# Properties predicted by machine learning for real and hypothetical materials

YCuTe2 (space group Pbcm, No. 57) | ML-r²SCAN+rVV10 | estimated least direct gap slope with log volume: 1.88 eV
Ta5In3N3 (space group Cmcm) | ML-DFT-r2SCAN | volume: 15.9 Å³/atom
CrMoO6 (space group P-1, No. 2) | ML-r²SCAN+U+rVV10 | magnetic moment: 0.000 μB/atom
Mo3Ag5 (space group Amm2) | ML-DFT-r2SCAN | interband ε2 (0.5 eV): 75
Y5CoAg4 (space group P4/mmm) | ML-DFT-r2SCAN | interband ε2 (5 eV): 5.76
Sc5IrB4 (space group P4/mmm) | ML-DFT-r2SCAN | elastic constant (C13): 80 GPa
BaYNi2P2 (space group P-3m1, No. 164) | ML-DFT-r2SCAN | reflectance (450 nm): 30.0 %
C4H11NO2 (space group P21/c) | ML-r²SCAN + SOC | valence spin splitting coefficient α: 0.0000 eV Å
Rh4Se (space group P-421c, No. 114) | ML-DFT-r2SCAN | interband ε2 (1 eV): 65
K8Ca9Ge4P21Pt30 (space group P2/m, No. 10) | ML-r²SCAN+rVV10 | mean interband ε2 from 800 to 2500 nm: 20.0
Ta3SeBr3Cl4 (space group P3m1, No. 156) | ML-r²SCAN+rVV10 | electron mass (in the ab plane): 6.7 m_e
Am2O3 (space group P-3m1) | ML-DFT-r2SCAN | mean phonon frequency: 244 cm-1